La4Zn3NiAs4O4 (P-62m)
functional: ML-DFT-r2SCAN
reflectance (450 nm): 35.4 %

ZnIn₂Ga₃ (No. 8)
functional: ML-DFT-r2SCAN
reflectance (450 nm): 86.0 %